Rough figures, taken from calculations and perturbed at random.

In the case of a Ga-on-Hf substitution complexed with a C-on-O substitution in ordered Hf0.5Zr0.5O2 (Pc, #7, ordered mixed crystal), the metastable E_c − ε(4+/3+) from approximate HSE is 4.06 eV.
The entry for a F-on-O substitution complexed with a C-on-O substitution in HfO2 (Pca2_1, #29) records the approximate PBE0 ε(1-/3-) − E_v as 5.9 eV.
The approximate r²SCAN number for the segregation energy at the most favorable site of the Os impurity in Ag at T = 450 K is 0.12 eV.
[approximate r2SCAN+rVV10 with HSE06 band edges] The hole barrier from the bottom layer into the top layer for a PtSTe/MoxW1−xS2 (x = 0.25) van der Waals heterostructure (remark: this method failed a lab check: barrier for holes) is -0.82 eV.
This section concerns a P-on-Si substitution complexed with a C-on-N substitution in sinoite (Si2N2O), whose pairing energy for neutral pair from neutral constituents (positive if bound) in approximate HSE is 4.18 eV.
For the migration barrier within the (0 0 1) plane of Ti migration by the interstitial mechanism in GaN (P63mc, wurtzite, charge +3, unpaired electrons: 1), approximate r²SCAN yields about 1.7 eV.
Turning to a Fe-on-Ga substitution complexed with a F-on-O substitution in β-Ga2O3 (C2/m, #12), the approximate r²SCAN ε(1+/0) − E_v amounts to about 2.61 eV.
Within the approximate HSE approximation, the dopant energy at the interface relative to that in bulk In0.5Ga0.5As for the Sb-on-As or Sb-on-P substitutional defect at the interface of In0.5Ga0.5As on (001) InP (1.43×10¹⁴ cm⁻²) takes the value about 0.1 eV.
Our approximate r2SCAN+rVV10 with HSE06 band edges estimate of the electron barrier from the bottom layer into the top layer for a MgPSe3/MoSi2N4 van der Waals heterostructure is 0.10 eV.
Property: work of separation; system: cubic YIr2(111) grown on hexagonal Re(0001); approximate r2SCAN+rVV10 value: about 4.22 J m-2.
For a Zn substitutional complexed with a Te substitutional in Si-I, the approximate r²SCAN energy of the lowest-lying structure found with net charge 0 and pair distance 4.52 Å, referenced to the closest pair is 1.1 eV.
With exchange and correlation described by approximate HSE, the pairing energy for neutral pair from neutral constituents (positive if bound) for Al on Ga's site next to a vacancy of Ga in beta-Ga2O3 (C2/m) (remark: Al_Ga–v_Ga can rearrange into a lower defect; v_Ga can rearrange into a lower defect) is about -0.05 eV.
